Estimates for ideal, clean interfaces

compound; theory; remark; work of separation [J/m²]
NaI(110) (Fm-3m)/CuInTe2(110) (I-42d) junction; estimated r²SCAN+rVV10; -; 0.47
K(100) (Im-3m)/ZrW2(110) (Fd-3m) junction; estimated r²SCAN+rVV10; -; 1.12
Ta3B2(110) (P4/mbm)/InGaO3(0001) (P63/mmc) junction; estimated r²SCAN+rVV10; this method failed a lab check: work of separation; 3.29
VTc(110) (Pm-3m)/Cd(10-11) (P63/mmc) junction; estimated r²SCAN+rVV10; -; 2.89